Estimated by a model fitted to DFT

Calculations on the +1 state of Ti in interstitial configuration in HfO2 in P21/c (monoclinic) with ML-estimated r2SCAN yield a migration barrier of 2.87 eV.
Calculations on Pd in interstitial configuration, q = +1 in Y2O3 in Ia-3 (bixbyite) with ML-r2SCAN yield a rate-limiting migration barrier of 0.92 eV.
With surrogate r2SCAN, we obtain for Ni in interstitial configuration with charge +3 in In2O3 in Ia-3 (bixbyite) a hopping barrier for long-range diffusion of 1.13 eV.
With ML-predicted HSE06, we obtain for Si-site Zr with an adjacent Si vacancy, q = 0 in SiC in F-43m (3C) a migration barrier of 5.65 eV.
With ML-r2SCAN, we obtain for the S_F-V_F pair, q = +2 in fluorite CaF2 a migration barrier of 1.75 eV.
Calculations on Ga-site Ta with an adjacent Ga vacancy [-2] in Ga2O3 (β-phase) with ML-predicted HSE06 yield a hopping barrier for long-range diffusion of 2.53 eV.
Calculations on the Na_Al-V_Al pair in charge state -5 in θ-Al2O3 with estimated HSE06 yield a kinetic barrier to long-range diffusion of 2.7 eV.